Q: What does ML-DFT (r2SCAN) give for Sn<sub>2</sub>PdRuHf<sub>2</sub> (space group I-42d)?
A: The ε(0) is 24.6.

Q: What does ML-r2SCAN and r2SCAN+rVV10 give for TlBa<sub>3</sub>Te<sub>4</sub>Cl (space group Pmn2<sub>1</sub>)?
A: The ε<sub>∞</sub> is 6.79.

Task: estimate the ML model of the study of adsorption in HSE06 (starting from r2SCAN's structures) result for the (001) surface of Ru5Pt2 (space group I4/mmm).
Answer: energy of fluorine adsorption with the Heyd–Scuseria–Ernzerhof (HSE06) functional 0.81 eV

Task: estimate the ML-DFT (r2SCAN) result for VCuRb<sub>2</sub>O<sub>4</sub> (space group C2/m).
Answer: electron band mass 5.3 m₀

Q: What does ML-r2SCAN+rVV10 give for hexagonal NiSb(10-11) on top of hexagonal LaZn<sub>5</sub>(10-10) (remark: this method failed a lab check)?
A: The W<sub>sep</sub> is 2.68 J m-2.

Task: estimate the ML-r2SCAN+rVV10 with HSE06 band edges result for a Re(0001) coating on YAlO<sub>3</sub>(100).
Answer: n-type barrier height 3.21 eV

Q: What does ML-DFT (r2SCAN) give for the phosphorus–iridium anti-site defect pair in IrP<sub>3</sub> (space group P-1) (charge: 0)?
A: The energy required to interchange two atoms on nearby lattice sites is 4.76 eV.

Q: What does ML-DFT (r2SCAN) give for La<sub>4</sub>I<sub>2</sub>Cl<sub>5</sub> (space group Immm)?
A: The bulk modulus B<sub>0</sub> is 24.6 GPa.